Estimated by a model fitted to DFT

m-hafnium(IV) oxide, Li$_\text{Hf}$-Nb$_\text{Hf}$ associate by estimated HSE06 (remark: shallow levels aren't counted) → charge-state transition level (−3/−2) referenced to the VBM 4.53 eV
4H-carborundum, Mg$_\text{C}$-K$_\text{i}$ associate by ML-predicted HSE06 → association energy (Mg$_\text{C}^{••}$ + K$_\text{i}^{•}$ → (Mg$_\text{C}$–K$_\text{i}$)$^{•••}$, positive if bound) -0.2 eV
β-gallium sesquioxide (space group C2/m), Ga$_\text{i}$-Ga$_\text{i}$ associate by estimated HSE06 → association energy (Ga$_\text{i}^{•}$ + Ga$_\text{i}^{•}$ → (Ga$_\text{i}$–Ga$_\text{i}$)$^{••}$, positive if bound) 0.38 eV
hafnium zirconate (HfZrO$_{4}$) (space group Pc), B$_\text{Hf}$-Li$_\text{Hf}$ associate, compositionally ordered alloy by surrogate HSE06 → association energy (B$_\text{Hf}$′ + Li$_\text{Hf}$′ → (B$_\text{Hf}$–Li$_\text{Hf}$)′′, positive if bound) 1.08 eV
low quartz (silicon(IV) oxide), As$_\text{Si}$-Cr$_\text{i}$ associate by ML-predicted HSE06 → association energy (E$_{F}$ at the VBM, positive if bound) -2.12 eV
theta-aluminum(III) oxide, Hf$_\text{Al}$-N$_\text{i}$ associate by ML-estimated HSE06 (remark: shallow levels aren't counted) → charge-state transition level (−2/−1) under the CBM 0.32 eV